## Ti3Ge2 in P4/mbm
ML-r2SCAN meta-GGA results
electron-phonon resistivity at 300 K: 44.7 μΩ cm

## Sr3Mn2O6 in I4/mmm
ML-r2SCAN meta-GGA results
shear modulus G: 71 GPa